These calculated values have been blurred a little, so none is exact

At the approximate HSE06 hybrid DFT level, the O interstitial neighboring a substitutional Pt atom in c-elemental silicon shows a charge-state transition level (+/0) under the CBM of 1.64 eV.
According to approximate HSE06 hybrid DFT, a Si substitutional on Hf neighboring a La substitutional on Hf in ferroelectric orthorhombic hafnium(IV) oxide has a charge-state transition level (0/−) under the CBM of 5.23 eV.
According to approximate HSE06 hybrid DFT, a Se substitutional on S neighboring a F substitutional on S in 2H-moly disulfide (remark: F_S–Se_S(0) has its parts in two layers; F_S–Se_S(-1) has its parts in two layers) has a charge-state transition level (0/−) under the CBM of 0.41 eV.
According to approximate HSE06 hybrid DFT, Zn on Cu's site in Cu2O [Pn-3m] has a charge-state transition level (+/0) under the CBM of 0 eV.
According to approximate HSE06 hybrid DFT, a Ti substitutional on Zr neighboring a N substitutional on O in monoclinic zirconium(IV) oxide has a charge-state transition level (4+/3+) under the CBM of 3.65 eV.
According to approximate HSE06 hybrid DFT, a substitutional S atom neighboring a substitutional C atom in alpha-germanium has a charge-state transition level (+/0) under the CBM of 0.12 eV.
At the approximate HSE06 hybrid DFT level, an oxygen divacancy in sinoite (disilicon dinitride oxide) (remark: v_O–v_O(+4) may not be converged) shows a charge-state transition level (4+/2+) under the CBM of 6.07 eV.
According to approximate HSE06 hybrid DFT, Y on Al's site next to a vacancy of N in wurtzite AlN [P63mc] has a charge-state transition level (+/0) under the CBM of 2.07 eV.